Values estimated by a neural network for materials that may not exist.

When As on P's site in IrPTe [Pbca] (in the growth that favours it most) is calculated with ML-r2SCAN with HSE06 band edges (remark: further charges may be stable), the formation energy with Fermi level in mid gap is 0.11 eV. When a (100)-oriented Ba6 Ga1 Zn5 surface [Cmmm] is calculated with ML-RPBE, the adsorption energy of COOH by RPBE is -1.24 eV. When C2/m Al2O3(100) on C2/m TaAs2(100) is calculated with ML-r2SCAN+rVV10 (remark: this method failed a lab check), the work of separation is 0.53 J/m². When Ba3 S1 Te2 [P$\bar{3}$m1] is calculated with ML-r2SCAN and r2SCAN+rVV10, the static dielectric constant is 12.1. When In2 Pd1 Y1 [Cmcm] is calculated with ML-LDA, the bulk modulus is 101 GPa. We ran ML-HSE06 + SOC on the In$_{0.125}$Ga$_{0.875}$As$_{0.625}$P$_{0.375}$/gallium arsenide heterojunction on GaAs(110) (remark: this method failed a lab check) and found that its hole barrier from the first layer into the second is -0.13 eV. We ran ML-r2SCAN with HSE06 band edges on the point defect $\mathrm{Cr_{Mg}}$ in Mg1 P2 Si1 [Pna2$_{1}$] (remark: further charges may be stable) and found that its transition level above valence band (+1/0) is 0.60 eV. We ran ML-r2SCAN with HSE06 band edges on the point defect $\mathrm{B_{Sb}}$ in weberite Ca$_{2}$Sb$_{2}$O$_{7}$ (Δμ at the growth limit of lowest defect ΔH$_{f}$) (remark: further charges may be stable) and found that its formation energy with Fermi level in mid gap is 3.39 eV.